Approximate values: calculated results with some random noise added.

Evaluating the valence band offset ΔEv (positive if lower in the top layer) for a bilayer with ZrNI on top of MoSi2N4 (remark: this method failed a lab check: barrier for holes) with approximate r²SCAN+rVV10 with HSE06 band edges gives about -0.99 eV.
With exchange and correlation described by approximate DFT (r2SCAN), the E_seg (from bulk Ge) for the Si0.5Ge0.5/Ge(001) heterojunction with an interfacial Ge or Si atom replaced by Sn (0.78×10¹⁴ per cm²) (remark: the alloy is an ordered stand-in) is about 0.0 eV.
We report the approximate DFT (r2SCAN) interfacial segregation energy relative to bulk GaN for P in place of N at the interface of AlN on GaN(0001) (2.85×10¹⁴ per cm²) as about 0.0 eV.
Estimated metastable E(7+/6+) - E_VBM for C on O's site next to Ge on Al's site in alpha-Al2O3 (R-3c) (remark: C_O–Ge_Al(+7) can rearrange into a lower defect; C_O–Ge_Al(+7) is lower with its parts further apart; C_O–Ge_Al(+7) may not be converged; the host may rearrange around C_O–Ge_Al(+7)) (approximate hybrid DFT (HSE06)): 0.44 eV.
In this work, the E_seg (from bulk Ge) for P in place of Ge or Si at the interface of Ge on Si(110) (0.8×10¹⁴ per cm²) at the approximate DFT (r2SCAN) level is 0.07 eV.
In the case of crystalline Ti3HfN4/a-HfO2 (remark: a learned potential made the glass), the W_sep (unrelaxed) from approximate DFT (r2SCAN) is about 2.1 J m-2.
Applied to boron substituted for aluminum or gallium at the interface between Al0.5Ga0.5As and the GaAs(001) substrate (0.78×10¹⁴ per cm²), approximate DFT (r2SCAN) gives the interfacial segregation energy relative to bulk GaAs as 0.0 eV.
For a system consisting of a SrSi contact to Si(111), with Li segregation (remark: this method failed its lab check), the approximate r²SCAN with HSE06 band edges electron barrier height is about 0.60 eV.
For nickel hopping between interstitial positions in LiTaO3 (lithium tantalate) (R3c, rhombohedral, neutral charge state), the E_mig within the (0 0 1) plane at the approximate DFT (r2SCAN) level of theory is about 0.8 eV.
